# Machine-learning estimates

When Cd5MgCs4Te8 (I222) is calculated with ML-r2SCAN + SOC, the valence-band linear Rashba/Dresselhaus spin-splitting coefficient is 0.1176 eV Å.

We ran ML-r2SCAN + SOC on Rb2GeTe3O12 (R-3m) and found that its valence-band linear Rashba/Dresselhaus spin-splitting coefficient is 0.0000 eV Å.

We ran ML-r2SCAN + SOC on ZnSr2B6O12 (P-1) and found that its valence-band linear Rashba/Dresselhaus spin-splitting coefficient is 0.0000 eV Å.

When BeK2H4 (Pnma) is calculated with ML-r2SCAN + SOC, the valence-band linear Rashba/Dresselhaus spin-splitting coefficient is 0.0000 eV Å.

We ran ML-r2SCAN + SOC on W2NiMgC2O12 (Cm) and found that its valence-band linear Rashba/Dresselhaus spin-splitting coefficient is 0.0719 eV Å.

When Ca2NdN2Cl (Pnma) is calculated with ML-r2SCAN + SOC, the valence-band linear Rashba/Dresselhaus spin-splitting coefficient is 0.0000 eV Å.

When SnSi2S6 (P21) is calculated with ML-r2SCAN + SOC, the valence-band linear Rashba/Dresselhaus spin-splitting coefficient is 0.0770 eV Å.

We ran ML-r2SCAN + SOC on La2OTeF2 (P63/m) and found that its valence-band linear Rashba/Dresselhaus spin-splitting coefficient is 0.0000 eV Å.

We ran ML-r2SCAN + SOC on AcCsSe2 (R-3m) and found that its valence-band linear Rashba/Dresselhaus spin-splitting coefficient is 0.0000 eV Å.

When Rh3Ta3Sb4 (I-43d) is calculated with ML-r2SCAN + SOC, the valence-band linear Rashba/Dresselhaus spin-splitting coefficient is 0.2405 eV Å.

When (H3O)UNbO6 (Cc) is calculated with ML-r2SCAN + SOC, the valence-band linear Rashba/Dresselhaus spin-splitting coefficient is 0.1246 eV Å.

We ran ML-r2SCAN + SOC on PtCdO3 (P21/c) and found that its valence-band linear Rashba/Dresselhaus spin-splitting coefficient is 0.0000 eV Å.

When Cs2Te5 (C2/m) is calculated with ML-r2SCAN + SOC, the valence-band linear Rashba/Dresselhaus spin-splitting coefficient is 0.0000 eV Å.

We ran ML-r2SCAN + SOC on Ga2InLuS6 (C2/c) and found that its valence-band linear Rashba/Dresselhaus spin-splitting coefficient is 0.0000 eV Å.

When AlICl (C2/m) is calculated with ML-r2SCAN + SOC, the valence-band linear Rashba/Dresselhaus spin-splitting coefficient is 0.0000 eV Å.

We ran ML-r2SCAN + SOC on C2H8Cl6PdNZr (P21/c) and found that its valence-band linear Rashba/Dresselhaus spin-splitting coefficient is 0.0000 eV Å.

When Pt3Ga2K6Se3S6 (P21) is calculated with ML-r2SCAN + SOC, the valence-band linear Rashba/Dresselhaus spin-splitting coefficient is 0.1252 eV Å.

We ran ML-r2SCAN + SOC on Sr3AlSb3 (Pnma) and found that its valence-band linear Rashba/Dresselhaus spin-splitting coefficient is 0.0000 eV Å.

We ran ML-r2SCAN + SOC on BiBa3Cl3F6 (P63/m) and found that its valence-band linear Rashba/Dresselhaus spin-splitting coefficient is 0.0000 eV Å.

We ran ML-r2SCAN + SOC on PdK2S2 (Immm) and found that its valence-band linear Rashba/Dresselhaus spin-splitting coefficient is 0.0000 eV Å.

We ran ML-r2SCAN + SOC on InSiPo (R-3m) and found that its valence-band linear Rashba/Dresselhaus spin-splitting coefficient is 0.0000 eV Å.

We ran ML-r2SCAN + SOC on RaK6Br8 (Fm-3m) and found that its valence-band linear Rashba/Dresselhaus spin-splitting coefficient is 0.0000 eV Å.

We ran ML-r2SCAN + SOC on Hf3PdS8 (R-3m) and found that its valence-band linear Rashba/Dresselhaus spin-splitting coefficient is 0.0000 eV Å.

We ran ML-r2SCAN + SOC on Zn3GeAs2S7 (I-4m2) and found that its valence-band linear Rashba/Dresselhaus spin-splitting coefficient is 0.0862 eV Å.

When Y2Ba4O7 (Cmcm) is calculated with ML-r2SCAN + SOC, the valence-band linear Rashba/Dresselhaus spin-splitting coefficient is 0.0000 eV Å.

We ran ML-r2SCAN + SOC on EuScAlTeAuSe3 (Cmcm) and found that its valence-band linear Rashba/Dresselhaus spin-splitting coefficient is 0.0000 eV Å.

We ran ML-r2SCAN + SOC on Ba2LaSbWO10 (P21/c) and found that its valence-band linear Rashba/Dresselhaus spin-splitting coefficient is 0.0000 eV Å.

When BrH6O2F (Pnma) is calculated with ML-r2SCAN + SOC, the valence-band linear Rashba/Dresselhaus spin-splitting coefficient is 0.0000 eV Å.

We ran ML-r2SCAN + SOC on HgTaO3 (P-1) and found that its valence-band linear Rashba/Dresselhaus spin-splitting coefficient is 0.0000 eV Å.

We ran ML-r2SCAN + SOC on HfCaGeO5 (R-3) and found that its valence-band linear Rashba/Dresselhaus spin-splitting coefficient is 0.0000 eV Å.

When LuYCs2O4 (P-3m1) is calculated with ML-r2SCAN + SOC, the valence-band linear Rashba/Dresselhaus spin-splitting coefficient is 0.0000 eV Å.

When C10H9NO6 (P-1) is calculated with ML-r2SCAN + SOC, the valence-band linear Rashba/Dresselhaus spin-splitting coefficient is 0.0000 eV Å.